Estimates, from a fitted model

# ML-estimated volume per atom [Å^3]; ML-estimated melting point [K]; ML-estimated bulk modulus [GPa]; ML-estimated thermal conductivity λ [W m⁻¹ K⁻¹]
Mg5Ir2 (P63/mmc): 18.1, 1300, 80, 30.0
Co0.2Mn1.8SiS4 (Pnma, orthorhombic): 19.8, 1400, 63, 1.89
C1 Cs4 Cu2 N1 S3 Sb1: 30, 840, 19, 0.52
Mg5S3.75Se0.25Te (I4/mmm): 23, 1700, 57, 3.02
SbC3H5N3: 12.3, 440, 10, 2.51
As1 Ba1 Rb1 Se4: 32, 940, 18, 0.75
Ge6 Li1 Ru6: 14.6, 1600, 180, 10.2
Bi2 In2 O7 Zn1 (Pba2, orthorhombic): 14.1, 1400, 110, 1.65
Al2 Cl1 O9 P3: 14.0, 1100, 45, 4.44
I1 Li3 O15 Sc2 Se4: 14.1, 1000, 43, 1.23
Na2 S1 Sb2 Ti2: 23, 1300, 43, 1.44
La2 Ru3 Yb1 (P6/mmm, hexagonal): 22, 1400, 90, 11.9
H13SbO7F2: 9.3, 440, 21, 0.99
O1 Se1 Sn1: 19.6, 1200, 55, 5.3
Ba0.25Ca0.75Au2F8 (I-4, tetragonal): 15.8, 600, 19, 0.92
Ge1 H8 I3 N1 O2: 16.8, 490, 13, 0.80
Na8 O5 Yb1: 14.8, 1300, 55, 3.35
TiSrV2O8: 14.1, 1600, 68, 2.55
Ga1 Ni4 Yb1: 13.5, 1400, 150, 17.8
Ge3 Ho3 Ru2: 19.4, 1900, 110, 4.80
Al1 Ba3 Na3 Sb4: 34, 1300, 29, 0.94
Ag6 Ge1 Se8 W1: 24, 980, 39, 0.336
Lu1 Ni3 Si1: 13.6, 1600, 150, 13.2
Be1 C12 Cr2 Li7 N13: 15.1, 740, 26, 2.83
Co2 Ge1 Sc1: 13.3, 1700, 160, 24.5
Br6 H6 O5 Tl3: 19.3, 400, 16, 0.66
Cl1 Cu2 F7 Zn2: 12.6, 1000, 72, 1.94
Br5 Co2 Cs1: 30, 780, 14, 0.77
Ca1 F1 Mn1 Sb1: 21, 1400, 50, 3.45
Cr1 I4 La1: 37, 960, 20, 0.73
F6 Fe1 Rb3: 18.2, 1000, 36, 1.50
H4 Mg2 Mn1 O10 Ti2: 9.2, 1200, 100, 2.47